- NaLi$_5$MgTe$_4$ [P2$_1$/m, no. 11]: ML-r2SCAN+rVV10 distance to the next valence band 0.029 eV